The following values are all machine-learning estimates of the named functional's results, rather than calculations or measurements. Some random noise has been added.

Going by ML-estimated r²SCAN+rVV10, the interfacial work of separation for an overlayer of Mo(110) on TaN-terminated Ta2N(10-11) (ε-Fe2N type) with H at 11.3 atoms per nm² at the buried interface (remark: this method has passed no lab check, and failed one on pairs that react) should be 2.4 J m⁻².
Within ML-estimated r²SCAN, the film-substrate work of separation (including relaxation, with the impurity remaining on the surface where it is more stable) for the NiAl(110)/CoSi2(110) (fluorite type) junction incorporating 4.2 atoms of O per square nanometre (remark: not checked against measurements) comes to about 1.7 J m⁻².
The entry for the Ru(0001)-on-TaB(111) (CrB type) interface carrying S at 11.5 atoms per nm² (remark: this method has passed no lab check, and failed one on pairs that react) records the ML-estimated r²SCAN+rVV10 work of separation as 2.2 J m⁻².
Density functional theory with ML-estimated r²SCAN puts the film-substrate work of separation (including relaxation, with the impurity remaining on the surface where it is more stable) for a layer of Cu(001) on a substrate of V2O5(001) (shcherbinaite type) with S at 0.35 monolayer coverage sandwiched between them (remark: not checked against measurements) at about 0.0 J m⁻².
For the In(101)/YAlO3(100) (orthorhombic perovskite type) stack with 3.5 atoms/nm² of N between the layers (remark: not checked against measurements), the relaxed separation work (lower of the values for leaving the impurity on the film or on the substrate) expected from ML-estimated r²SCAN is about 1.0 J m⁻².
As for W(110) deposited over a sheet density of 2.4e14 S atoms per cm² on TaN(110) (rock salt structure) (remark: not checked against measurements), the interfacial work of separation (both surfaces relaxed, impurity retained by the one that binds it more strongly) with ML-estimated r²SCAN comes out at 2.1 J m⁻².
Method: ML-estimated r²SCAN; property: relaxed separation work; structure: Ti(0001) on CaF2(111) (fluorite type) with 3.4 F atoms per square nanometre trapped beneath the film (remark: not checked against measurements); value: 0.7 J m⁻².
For reference, the ML-estimated r²SCAN relaxed work of adhesion for a film of Sn(100) on TaSi2(10-11) (C40 type) with Mn at a coverage of 0.92 ML at the interface (remark: not checked against measurements) is about 2.43 J m⁻².
For the CuAu(101)/TiSi(210) (FeB type) boundary decorated with F at a dose of 4.8e14 cm^-2 (remark: this method has passed no lab check, and failed one on pairs that react), we find the ML-estimated r²SCAN+rVV10 relaxed film-substrate work of separation to be 1.2 J m⁻².
The entry for the Au(111)/NbC(110) (rock salt type) stack with 9.1 Cl atoms per square nanometre between the layers (remark: not checked against measurements) records the ML-estimated r²SCAN separation energy per unit area (after relaxation, impurity kept on the side that minimizes the energy) as 0.5 J m⁻².
Density functional theory with ML-estimated r²SCAN+rVV10 puts the film-substrate work of separation (including relaxation, with the impurity remaining on the surface where it is more stable) for an interface holding S impurities at 1.3e15 cm⁻² between Rh(001) and ZnGa2O4(001) (spinel type) (remark: this method failed a lab check: a work of adhesion's change between two substrates) at 0.6 J m⁻².
For an overlayer of Sn(100) on WB(110) (α-MoB type) with 7.2 atoms of S per square nanometre at the buried interface (remark: not checked against measurements), ML-estimated r²SCAN gives the work of separation after relaxation as 0.1 J m⁻².
For an overlayer of La(001) on Hf-terminated SrHfO3(101) (orthorhombic perovskite type) with Ti at an areal density of 11.3 nm^-2 at the buried interface (remark: not checked against measurements), we find the ML-estimated r²SCAN impurity-modified work of separation to be about 1.51 J m⁻².
What does ML-estimated r²SCAN give for the interfacial work of separation of Cu(001) on B-terminated TiB2(0001) (aluminium diboride type) with a sheet density of 1.1e15 Zr atoms per cm² between them (remark: not checked against measurements)? about 3.3 J m⁻².
At the ML-estimated r²SCAN level, the separation energy per unit area (after relaxation, impurity kept on the side that minimizes the energy) for the Au(111)/B-terminated TiB2(0001) (aluminium diboride type) stack with C at an areal density of 1.8 nm^-2 between the layers (remark: not checked against measurements) is 1.6 J m⁻².
